# Approximate values from a learned model for possibly hypothetical materials (not first-principles results)

| compound | functional | remark | conduction-band offset (LaGa<sub>0.5</sub>Sc<sub>0.5</sub>O<sub>3</sub> minus LaScO<sub>3</sub>) [eV] |
|---|---|---|---|
| LaScO<sub>3</sub>/LaSc<sub>0.5</sub>Ga<sub>0.5</sub>O<sub>3</sub> interface, coherently strained to (001)-oriented KTa<sub>0.5</sub>Sb<sub>0.5</sub>O<sub>3</sub> | an ML model of a dielectric-dependent hybrid + SOC | this method failed a lab check | 0.32 |